K14Li7UNi21Se34 (Fmmm) by ML-r²SCAN shifted to the HSE06 gap => nc(589 nm) 2.98
HgNi4O5 (No. 166) by ML-r²SCAN+U => ΘD 388 K
interface of InAs0.1875P0.3125Sb0.5 with GaSb, coherently strained to (001)-oriented GaSb by ML-HSE06 + SOC => estimated band gap Eg of InAs0.1875P0.3125Sb0.5 0.285 eV
Rb6HI5 (C2/m) by ML-r²SCAN+rVV10 shifted to the HSE06 gap => index of refraction at 589 nm 1.71
Zr4PdN2 (No. 63) by ML-DFT (r2SCAN) => ΘD 474 K
TiZrPd4In2 (P-6m2) by ML-DFT (r2SCAN) => reflectivity at 450 nm 50.6 %
ScZr2Ir3 (P4/mmm) by ML-DFT (r2SCAN) => interband contribution to ε2 at 3 eV 13.2
CaThSi2O7 (No. 14), temperature: 300 K by ML-DFT (r2SCAN) => frequency below which phonons contribute 90% of κL 173 cm^-1
CdGaSbO (R3m) by ML-r²SCAN+rVV10 => phonon contribution to the Helmholtz free energy (T = 100 K) 30.0 meV/atom
Ba2V3Cl10 (No. 12) by ML-r²SCAN+U => dE_g/dP -5 meV/GPa
Fd-3m ZrW2(100) on P42/nmc ZrO2(001) by ML-r²SCAN+rVV10 with HSE06 band edges (remark: this method failed a lab check) => Schottky barrier Φp 4.53 eV
Mo2RuB2 (Immm) by ML-DFT (r2SCAN) => bandwidth of the spin-wave dispersion 188 meV
NaHf2NiW (No. 156) by ML-DFT (r2SCAN) => C12 65 GPa
PbCr(PO4)2 (No. 12) by ML-r²SCAN+U shifted to the HSE06 gap => direct optical absorption coefficient α at λ = 589 nm 11.9 per μm
Li2Ca6Co2Pt (No. 111) by ML-DFT (r2SCAN) => reflectivity at 650 nm 60.7 %
Sr6BiSc(BO3)6 (No. 148) by ML-GW (G0W0 from r²SCAN) => estimated Eg^SOC 5.73 eV
SrSeO3 (P21/m), (11-1) surface by ML-DFT (r2SCAN) => occupied surface-state energy referenced to the valence band top 0.143 eV
Nb2Rh9Ga (P4/mmm) by ML-DFT (r2SCAN) => interband contribution to ε2 at 5 eV 7.83
Ni31Ir (No. 139) by ML-DFT (r2SCAN) => magnetization M 0.747 Bohr magnetons per atom
BaPt2In2 (No. 129) by ML-DFT (r2SCAN) => mean atomic volume 24.5 A^3/atom
Ba4La4S5O5 (P3m1) by ML-r²SCAN+rVV10 => E_coh 6.08 eV/atom
ScBeNi4AsP2 (No. 166) by ML-DFT (r2SCAN) => lightness in the CIE L*a*b* color space 73.7
Rb2Mg2BiSb (No. 99) by ML-r²SCAN+rVV10 => estimated minimum direct energy gap 1.29 eV
AgInSe2 (No. 115) by ML-r²SCAN+rVV10 => C44 14.4 GPa